Estimates from a network trained on simulations for possibly hypothetical materials (not first-principles results).

When a S-site vacancy (VS) in ordered MgTe0.0625S0.9375 [I-43m] is calculated with ML-r2SCAN with HSE06 band edges (remark: further charges may be stable), the acceptor level (0/−) above E_v is 3.93 eV.
We ran ML-r2SCAN+rVV10 with HSE06 band edges on Be (0001)/zircon-structured HfSiO4 (100) and found that its Schottky barrier Φ_n is 2.62 eV.
When amorphous Ag35In15Si5Se45 is calculated with ML-r2SCAN+rVV10 (remark: a learned potential made the glass), the mass per unit volume is 6.46 g/cm³.
When amorphous In0.75Ba0.25O0.306N0.713 is calculated with ML-r2SCAN with HSE06's shift (remark: a learned potential made the glass; this method failed a lab check), the estimated Tauc bandgap E_g is 1.65 eV.
We ran ML-r²SCAN on Ca4Pd2Au3 [P-3m1] and found that its shear modulus is 21.5 GPa.
When amorphous Be0.6Nb0.4O1.6 on Si is calculated with ML-r2SCAN with hybrid band edges (remark: a learned potential made the glass; this method failed a lab check), the conduction-edge offset (Be0.6Nb0.4O1.6 minus Si) is 0.56 eV.
We ran ML-r2SCAN+D3 on amorphous Ge8As15Se77 (remark: a learned potential made the glass) and found that its energy of formation is -0.02 eV per atom.
We ran ML-r2SCAN+U+rVV10 on Ca2CuSi3B3O12 [R3] and found that its estimated band gap is 2.84 eV.